# Neural-network predictions for real and hypothetical materials (not calculations)

When ordered ZnTe₀.₅S₀.₅(102) [I4̄2d] (from the bulk band edges) is calculated with ML-r²SCAN+rVV10, the valence band maximum below the vacuum level is 5.74 eV.